Predictions of a model fitted to DFT (not first-principles results).

1. IrSn2 in contact with AlGaAs2(001): ML-r2SCAN with HSE06 band edges (remark: this method failed a lab check) Ec − EF at the interface 1.02 eV